Predictions of a model fitted to DFT for known or invented materials:

Crystal; Space group; System; Theory; Work function [eV]
HfCrIr2; P4/mmm; (113) surface; ML-r²SCAN; 4.28
La₉Mn₃C₂ (lanthanum manganese carbide); No. 164; (101̄2) slab; ML-r²SCAN; 2.70
PdCr2Se4; P-1; (001) surface; ML-r²SCAN+rVV10; 5.39
CeCo₂P₂ (cerium cobalt phosphide); No. 139; (001) slab; ML-r²SCAN; 2.21